Surrogate-model predictions

tetragonal ZrSiS(001)/cubic Na2Se(111) by ML-estimated r2SCAN+rVV10 (remark: this method failed a lab check: work of separation) => work of separation 0.3 J/m²
P4/mmm FePt(101) on P-3m1 Pr2O2S(0001) by ML-estimated r2SCAN+rVV10 (remark: this method failed a lab check: work of separation) => work of separation 1.3 J/m²
cubic Au(111)/hexagonal TiB2(10-12) by ML-estimated r2SCAN+rVV10 => work of separation 3.2 J/m²
tetragonal TaRu(101)/cubic KH(110) by ML-estimated r2SCAN+rVV10 (remark: this method failed a lab check: work of separation) => work of separation 1.3 J/m²
tetragonal MgAs4(100)/tetragonal Cu2WS4(001) by ML-estimated r2SCAN+rVV10 => work of separation 0.2 J/m²
rhombohedral NiS(11-20)/orthorhombic Ba2ZnSb2(011) by ML-estimated r2SCAN+rVV10 (remark: this method failed a lab check: work of separation) => work of separation 1.2 J/m²
Fd-3m YNi2(111) on P63/mcm Ti5Si3(0001) by ML-estimated r2SCAN+rVV10 => work of separation 3.6 J/m²
rhombohedral Ti8C5(01-12)/tetragonal CrO2(100) by ML-estimated r2SCAN+rVV10 => work of separation 4.1 J/m²